triclinic Ge12H36Br8N6O2Ru3 (#2) by ML-r²SCAN+rVV10 shifted to the HSE06 gap → birefringence at long wavelengths 0.089
monoclinic TlSrVO4 (#11) by ML-r²SCAN+rVV10 shifted to the HSE06 gap → birefringence at long wavelengths 0.061
hexagonal Ba2Mg2As2O (#194) by ML-r²SCAN+rVV10 shifted to the HSE06 gap → birefringence at long wavelengths 0.204
trigonal Fr2TiF6 (#164) by ML-r²SCAN shifted to the HSE06 gap → birefringence at long wavelengths 0.0153
orthorhombic Ag3US4 (#39) by ML-r²SCAN+rVV10 shifted to the HSE06 gap → birefringence at long wavelengths 0.33
orthorhombic SnPb3Cl16 (#29) by ML-r²SCAN+rVV10 shifted to the HSE06 gap → birefringence at long wavelengths 0.0210
hexagonal InTeCl (#186) by ML-r²SCAN+rVV10 shifted to the HSE06 gap → birefringence at long wavelengths 0.193
trigonal NaAgHfCl6 (#163) by ML-r²SCAN shifted to the HSE06 gap → birefringence at long wavelengths 0.0153